Machine-learning estimates, not calculations

ML-predicted r²SCAN run on diamond-cubic germanium, Ti hopping between interstitial positions, q = 0 finished: migration barrier = 1.25 eV
ML-estimated HSE06 run on bixbyite indium sesquioxide (Ia3̄, No. 206), Be–vacancy complex (Be(In)–V(O)) finished: complex binding energy for Fermi energy at mid-gap (energy released on pairing) = 1.74 eV
surrogate r²SCAN run on tetragonal strontium titanium oxide, Se–vacancy pair moving on the O sublattice, q = +2 finished: migration barrier = 1.2 eV
estimated HSE06 run on 2H-aluminum nitride, Nb–vacancy complex (Nb(Al)–V(Al)) (remark: shallow levels aren't counted) finished: (2−/3−) level relative to the valence band maximum = 5.34 eV
ML-HSE06 run on hafnon (hafnium orthosilicate), Al–K complex (Al(Si)–K(Hf)) finished: complex binding energy for Fermi energy at the conduction band edge (energy released on pairing) = -1.14 eV
ML-estimated HSE06 run on monoclinic hafnium dioxide, Na–N complex (Na(Hf)–Nᵢ) (remark: shallow levels aren't counted) finished: (3+/2+) level relative to the valence band maximum = 0.24 eV
ML-estimated r²SCAN run on cuprite dicopper oxide, Re hopping between interstitial positions, q = +3 finished: migration barrier = 1.34 eV
ML-estimated HSE06 run on anatase titania (I4₁/amd, No. 141), Li–vacancy complex (Li(Ti)–V(O)) finished: complex binding energy for neutral defects (energy released on pairing) = 5.2 eV